Rough figures, taken from calculations and perturbed at random.

At the approximate PBE0 level, the pairing energy for (V_{O}-V_{O}) (q = +1) from V_{O} (q = 0) + V_{O} (q = +1) (energy cost of separating the pair) for an oxygen divacancy (VO–VO) in baddeleyite-type hafnium(IV) oxide is 0.42 eV.
If approximate HSE06 hybrid DFT is used for Si on La's site next to Zr on La's site in hexagonal La2O3 (P-3m1) (remark: the host may rearrange around Si_La–Zr_La(-2)), the resulting pairing energy for EF at the CBM (energy cost of separating the pair) is about 0.30 eV.
[approximate PBE0] The pairing energy for (O_{i}-O_{i}) (q = +1) from O_{i} (q = 0) + O_{i} (q = +1) (energy cost of separating the pair) for interstitial O next to interstitial O in monoclinic ZrO2 (P21/c) is about 0.4 eV.
The approximate HSE06 hybrid DFT functional places the pairing energy for (In_{Si}-V_{Si}) (q = -1) from In_{Si} (q = -1) + V_{Si} (q = 0) (energy cost of separating the pair) for an In-vacancy complex (InSi–VSi) in elemental silicon at 1.66 eV.
Here the pairing energy for (C_{O}-H_{i}) (q = -3) from C_{O} (q = -2) + H_{i} (q = -1) (energy cost of separating the pair) for a C–H defect pair (C_{O}–H_{i}) in baddeleyite (zirconium(IV) oxide) is given by approximate HSE06 hybrid DFT as about -0.19 eV.
If approximate r2SCAN meta-GGA is used for a P–Ti defect pair (PSi–TiSi) in 4H-carborundum, the resulting pairing energy for (P_{Si}-Ti_{Si}) (q = 0) from P_{Si} (q = +1) + Ti_{Si} (q = -1) (energy cost of separating the pair) is about 0.5 eV.
